At the ML-r2SCAN with HSE06 band edges level, N on O's site in SrAl4O7 (C2/c) (in the growth that favours it most) (remark: further charges may be stable) shows a formation energy with the Fermi level at midgap of 1.80 eV.
At the ML-r2SCAN level, melt-quenched amorphous SnO2-In2O3-GeO2-SiO2 (molar ratio 83.2:5.3:5.3:6.3) (remark: a learned potential made the glass) shows a low-frequency dielectric constant of 14.0.
At the ML-PBEsol level, rhombohedral ScSnBiAs (R32) shows an E_f of -0.49 eV/atom.
According to ML-r2SCAN+rVV10 with HSE06 band edges, corundum-type Ga2O3(0001) with an Ir(111) overlayer has an n-type Schottky barrier of 2.37 eV.
According to ML-r2SCAN, tetragonal Mg2FeNi3C (I41/amd) has an intrinsic resistivity at 300 K of 35.8 μΩ cm.
At the ML-HSE06 level, orthorhombic C2La2O7 (Ima2) shows a clamped-ion dielectric permittivity ε(∞) of 3.20.
According to ML-r2SCAN with HSE06 band edges, ZrAg deposited on diamond(110) (remark: this method failed a lab check) has an n-type Schottky barrier of 4.37 eV.
According to ML-r2SCAN, Ni and Ir on each other's sites in NiIrSn2 (P-3m1) (charge: 0) has a defect formation energy E_form of a closely spaced antisite pair of 0.37 eV.
At the ML-r2SCAN level, tetragonal PdAu17In36 (P4/mmm) shows a plasma energy of 6.00 eV.
According to ML-HSE06, Li on Mg's site in MgIn2SnAs4 (I-42m) (remark: further charges may be stable) has a (−/0) defect level above the top of the valence band of 0.01 eV.
At the ML-r2SCAN+rVV10 with HSE06 band edges level, α-cristobalite-type SiO2(101) with a Co(0001) overlayer shows an n-type Schottky barrier of 3.91 eV.
According to ML-HSE06, interstitial Sn (Sn_i) in trigonal Nb5AlSnO13 (P-3m1) (remark: further charges may be stable) has a (0/+) defect level above the top of the valence band of 1.50 eV.
According to ML-r2SCAN, Sc3Se2S2 (C2/m) (remark: without LO-TO splitting) has a highest Γ-point phonon frequency of 321 cm^-1.
According to ML-r2SCAN, hexagonal NaBeAl2Sb3 (P63) has a B0 of 42.7 GPa.
According to ML-r2SCAN, a (100)-oriented surface of monoclinic potassium yttrium polyphosphate (KYP4O12) (C2/c) has a ΔE_Cl* (r2SCAN) of 0.79 eV.
At the ML-r2SCAN+rVV10 level, SnS monolayer supported on Ni(100) shows an unrelaxed work of separation W_sep of 2.76 J/m2.
According to ML-r2SCAN, a (100)-oriented surface of cubic HoRh4B4 (Pm-3m) has a work function of 3.68 eV.
At the ML-r2SCAN+rVV10 level, CoSi2(111) with a Nb(110) overlayer (remark: this method failed a lab check) shows a work of separation of 4.37 J/m2.
At the ML-r2SCAN level, the (10-11) surface of Cu2MgSe2 (R-3m) shows an IP of 4.51 eV.
According to an ML model of a dielectric-dependent hybrid+SOC, the β-AlIn0.25Ga0.75O3/β-Al0.5In0.5GaO3 heterojunction, strained to β-Al0.5Ga1.5O3 (−201) (remark: this method failed a lab check) has a valence band lineup (β-AlIn0.25Ga0.75O3 measured from β-Al0.5In0.5GaO3) of -0.47 eV.
At the ML-r2SCAN with HSE06 band edges level, a Zr substitutional on H (ZrH) in triclinic Ce(H2PO2)3·H2O (P-1) (remark: further charges may be stable) shows a (−/0) defect level above the top of the valence band of 3.39 eV.
At the ML-HSE06 level, orthorhombic CsCoRhF6 (Imma) shows an estimated band-gap energy of 2.98 eV.
At the ML-r2SCAN level, monoclinic Ba8Hf6O19(O2) (Cm) shows an effective hole mass of 3.6 m_e.
According to ML-r2SCAN, the (013) surface of ZnSnO2 (Pnnm) has an IP of 5.40 eV.